{"compound": "Cu₅Te₄", "space_group": "P-3m1, #164", "method": "ML-r2SCAN+rVV10", "density of states at the Fermi level [per eV per atom]": 0.40}
{"compound": "CsTi2W9Si22N44", "space_group": "Pm", "method": "ML-DFT (r2SCAN)", "density of states at the Fermi level [per eV per atom]": 0.09}
{"compound": "Ti₃YC₄", "space_group": "R-3m, #166", "method": "ML-DFT (r2SCAN)", "density of states at the Fermi level [per eV per atom]": 0.27}
{"compound": "AuPd₂Sc₂La", "space_group": "Pc, #7", "method": "ML-DFT (r2SCAN)", "density of states at the Fermi level [per eV per atom]": 0.7}
{"compound": "Li2Y2CuNi2Pd", "space_group": "R3m", "method": "ML-r2SCAN+rVV10", "density of states at the Fermi level [per eV per atom]": 0.50}
{"compound": "Ca8PtRh2", "space_group": "C2/m", "method": "ML-DFT (r2SCAN)", "density of states at the Fermi level [per eV per atom]": 0.55}
{"compound": "PtY₃", "space_group": "Immm, #71", "method": "ML-DFT (r2SCAN)", "density of states at the Fermi level [per eV per atom]": 0.9}
{"compound": "Y8BePd4Ru8", "space_group": "P3m1", "method": "ML-DFT (r2SCAN)", "density of states at the Fermi level [per eV per atom]": 0.53}